1. chromium molybdenum sulfide CrMoS4 [No. 187]: ML-r2SCAN+rVV10 unscreened plasma frequency 0.57 eV
2. Au3Rh2Cu [Cmmm]: ML-r²SCAN unscreened plasma frequency 4.53 eV
3. LaGa6Ni2O [R-3m]: ML-r²SCAN unscreened plasma frequency 3.71 eV
4. magnesium iridium silicide Mg2Ir2Si3 [No. 12]: ML-r²SCAN unscreened plasma frequency 4.70 eV
5. intermetallic Al3Fe3Co6Pt2 [No. 156]: ML-r²SCAN unscreened plasma frequency 5.08 eV
6. intermetallic La3Ta2FeSn9 [No. 11]: ML-r²SCAN unscreened plasma frequency 2.07 eV
7. intermetallic TaV3Mo4 [No. 47]: ML-r²SCAN unscreened plasma frequency 7.40 eV
8. titanium tungsten nitride Ti3WN4 [No. 160]: ML-r²SCAN unscreened plasma frequency 5.02 eV
9. intermetallic Ca4Mg5Sn2 [No. 10]: ML-r²SCAN unscreened plasma frequency 3.60 eV
10. intermetallic La4HfOs5 [No. 123]: ML-r²SCAN unscreened plasma frequency 5.16 eV
11. MnCu6Ge2 [Imm2]: ML-r²SCAN unscreened plasma frequency 4.35 eV
12. manganese antimonide MnSb2 [No. 140]: ML-r²SCAN unscreened plasma frequency 4.00 eV
13. La12Zn10SbP2Ir [P-42m]: ML-r²SCAN unscreened plasma frequency 2.03 eV
14. Sc2PoTe3 [No. 164]: ML-r²SCAN unscreened plasma frequency 1.39 eV
15. intermetallic Lu2Co5Zn2Sn [No. 127]: ML-r²SCAN unscreened plasma frequency 2.33 eV
16. ZrPdMg [Cmcm]: ML-r²SCAN unscreened plasma frequency 4.03 eV